Values estimated by a neural network for real and hypothetical materials.

When K2Se2O7 (P1) is calculated with ML-r²SCAN, the clamped-ion permittivity ε_∞ computed with the r2SCAN functional is 2.4.
When CaSiAs2S6 (Cm) is calculated with ML-r²SCAN+rVV10, the shear elastic modulus is 10 GPa.
We ran ML-r²SCAN on LaPr7Nb8O32 (C2) and found that its effective mass of holes is 4 m_0.
We ran ML-HSE06 on BaTaVO6 (P21) and found that its predicted bandgap is 4.0 eV.
We ran ML-r²SCAN+rVV10 with HSE06 band edges on an indium-site vacancy in InAlSb2 (R3m) (remark: further charges may be stable) and found that its trap level E_t − E_v (−/0) is 0.1 eV.
When a gallium-on-aluminum antisite defect in Ga7AlP8 (F-43m) (under the most favorable growth conditions for the defect) is calculated with ML-r²SCAN with HSE06 band edges (remark: further charges may be stable), the formation energy with the Fermi level at midgap is -0.1 eV.
We ran ML-r²SCAN on In3Pt8Pd2 (P-1) and found that its predicted bandgap is 0.0 eV.
We ran ML-r²SCAN+rVV10 with HSE06 band edges on an antimony(01-12) contact to ML germanium monosulfide (remark: this method failed a lab check) and found that its Schottky barrier height for electrons is 1.1 eV.
When the Bi–Mo antisite pair in Sc2Mo3Bi3 (P-6m2) (charge: 0) is calculated with ML-r²SCAN, the energy cost of swapping two nearby atoms is 3.3 eV.
When ScAl2Ni4 (P42/mnm) is calculated with ML-r²SCAN, the bare plasma frequency ω_pl is 3.8 eV.
When CaAlNiGa2 (P4/nmm) is calculated with ML-r²SCAN, the bare plasma frequency ω_pl is 5.4 eV.
When a vanadium monoboride/Cd2SeTe(001) Schottky junction is calculated with ML-r²SCAN, the energy per unit interface area is 2.1 J/m².
When Co on Li's site in LiZn2InS4 (I-42m) is calculated with ML-r²SCAN with HSE06 band edges (remark: further charges may be stable), the trap level E_t − E_v (0/+) is 2.2 eV.
We ran ML-r²SCAN on V6MoS14 (P63/m) and found that its bulk modulus B_0 is 39 GPa.
When amorphous Ta45Al40Sr15 oxide is calculated with ML-r²SCAN+rVV10 (remark: a learned potential made the glass), the tensile modulus is 95 GPa.
When Pd(001) on InTaO4(010) (wolframite structure) is calculated with ML-r²SCAN+rVV10 (remark: this method failed a lab check), the separation work is 1.4 J/m².